Estimated by a model fitted to DFT

At the estimated r2SCAN+rVV10 level, hexagonal NbSi$_{2}$(10$\bar{1}$0) on a cubic LaAlO$_{3}$(110) substrate (remark: this method failed a lab check: work of separation) shows a work of separation of 1.78 J/m².
At the estimated r2SCAN+rVV10 level, orthorhombic NiSi(001) on an orthorhombic SrCaGe(001) substrate (remark: this method failed a lab check: work of separation) shows a work of separation of 1.91 J/m².
At the estimated r2SCAN+rVV10 level, marcasite-type NiSb$_{2}$(010) on a fcc Ag(100) substrate shows a work of separation of 1.41 J/m².
At the estimated r2SCAN+rVV10 level, F-43m InP(110) on Fm-3m LaP(100) shows a work of separation of 0.8 J/m².
According to estimated r2SCAN+rVV10, the Rh(001)–V-ended VB$_{2}$(0001) (aluminium diboride type) interface (remark: this method has passed no lab check, and failed one on pairs that react) has a work of separation of 6.68 J/m².
According to estimated r2SCAN+rVV10, L12 Ni$_{3}$Si(100) on an orthorhombic K$_{2}$PtS$_{2}$(011) substrate (remark: this method failed a lab check: work of separation) has a work of separation of 1.36 J/m².
According to estimated r2SCAN+rVV10, β-Mo$_{2}$N(100) on a β′-NbRu(111) substrate has a work of separation of 4.33 J/m².
According to estimated r2SCAN+rVV10, Fm-3m InTe(100) on Pm-3m MgPd(110) has a work of separation of 1.34 J/m².
At the estimated r2SCAN+rVV10 level, Fm-3m NdTe(100) on P4132 Ta3Al2C(100) shows a work of separation of 1.96 J/m².
At the estimated r2SCAN+rVV10 level, the Pd(001)–MgTiO$_{3}$(10$\bar{1}$4) (ilmenite type) interface (remark: this method failed a lab check: a work of adhesion's change between two substrates) shows a work of separation of 1.12 J/m².
According to estimated r2SCAN+rVV10, orthorhombic CsPbBr$_{3}$(010) on a tetragonal LaCuOSe(100) substrate has a work of separation of 0.67 J/m².
At the estimated r2SCAN+rVV10 level, hexagonal MgB$_{2}$(10$\bar{1}$0) on a rock-salt NiO(100) substrate (remark: this method failed a lab check: work of separation) shows a work of separation of 2.59 J/m².
At the estimated r2SCAN+rVV10 level, cubic LaPt$_{2}$(110) on a rhombohedral Ni$_{3}$S$_{2}$(01$\bar{1}$2) substrate shows a work of separation of 3.17 J/m².
According to estimated r2SCAN+rVV10, Ga(010) on Mo-ended Mo3Si(001) (A15 structure) (remark: this method has passed no lab check, and failed one on pairs that react) has a work of separation of 3.61 J/m².
According to estimated r2SCAN+rVV10, monoclinic Pt$_{3}$Si(11$\bar{1}$) on a hexagonal Sm(0001) substrate has a work of separation of 3.84 J/m².
According to estimated r2SCAN+rVV10, hexagonal MgB$_{2}$(0001) on a tetragonal Nb$_{3}$B$_{2}$(100) substrate has a work of separation of 5.29 J/m².
According to estimated r2SCAN+rVV10, cubic KCl(100) on a rhombohedral Bi$_{2}$Te$_{3}$(0001) substrate has a work of separation of 0.19 J/m².
At the estimated r2SCAN+rVV10 level, tetragonal VNi$_{3}$(001) on a fcc Pt(111) substrate shows a work of separation of 5.82 J/m².
At the estimated r2SCAN+rVV10 level, bcc Nb(110) on a cubic BP(110) substrate (remark: this method failed a lab check: work of separation) shows a work of separation of 4.33 J/m².
At the estimated r2SCAN+rVV10 level, CsCl-type TbZn(100) on a fcc Pt(100) substrate shows a work of separation of 5.17 J/m².
According to estimated r2SCAN+rVV10, B2 HoMg(100) on a tetragonal InGaP$_{2}$(001) [zincblende (100)] substrate (remark: this method failed a lab check: work of separation) has a work of separation of 2.93 J/m².
At the estimated r2SCAN+rVV10 level, P6/mmm VB2(10-12) on R-3m Bi(01-12) shows a work of separation of 2.19 J/m².
According to estimated r2SCAN+rVV10, Pb(111) on TiO2(100) (rutile structure) (remark: this method failed a lab check: a work of adhesion's change between two substrates) has a work of separation of 0.47 J/m².
According to estimated r2SCAN+rVV10, tetragonal ZrAl$_{3}$(001) on a cubic Ge(100) substrate (remark: this method failed a lab check: work of separation) has a work of separation of 2.72 J/m².